Approximate values from a learned model for real and hypothetical materials (not calculations)

β-Al0.25Ga1.75O3/β-Al0.75In0.5Ga0.75O3 on β-Al0.25Sc0.25Ga1.5O3(−201) by an ML model of a dielectric-dependent hybrid+SOC (remark: this method failed a lab check) -> valence band offset ΔE_v (positive if lower in the second layer) -0.33 eV
BiInO3/KNbO3 interface on a (001) Ba0.5Pb0.5TiO3 substrate by an ML model of a dielectric-dependent hybrid+SOC (remark: this method failed a lab check) -> valence band offset ΔE_v (positive if lower in the second layer) 0.67 eV
SrGeO3/Ba0.5Pb0.5SnO3 on SrTiO3(001) by an ML model of a dielectric-dependent hybrid+SOC (remark: this method failed a lab check) -> valence band offset ΔE_v (positive if lower in the second layer) -0.13 eV
La0.5Bi0.5LuO3/KTa0.5Sb0.5O3 interface on a (001) PbTiO3 substrate by an ML model of a dielectric-dependent hybrid+SOC (remark: this method failed a lab check) -> valence band offset ΔE_v (positive if lower in the second layer) 1.61 eV
PbTiO3/K0.5Na0.5NbO3 interface on a (001) SrTiO3 substrate by an ML model of a dielectric-dependent hybrid+SOC (remark: this method failed a lab check) -> valence band offset ΔE_v (positive if lower in the second layer) 1.16 eV
SrSn0.25Ti0.75O3/SrZr0.25Hf0.75O3 interface on a (001) LaAlO3 substrate by an ML model of a dielectric-dependent hybrid+SOC (remark: this method failed a lab check) -> valence band offset ΔE_v (positive if lower in the second layer) 0.29 eV
β-Al0.75In0.25GaO3/β-Al1.25In0.5Ga0.25O3 interface on a (001) β-Al0.75Ga1.25O3 substrate by an ML model of a dielectric-dependent hybrid+SOC (remark: this method failed a lab check) -> valence band offset ΔE_v (positive if lower in the second layer) 0.03 eV
NaSbO3/SrHf0.25Ti0.75O3 interface on a (001) SrTiO3 substrate by an ML model of a dielectric-dependent hybrid+SOC (remark: this method failed a lab check) -> valence band offset ΔE_v (positive if lower in the second layer) -0.89 eV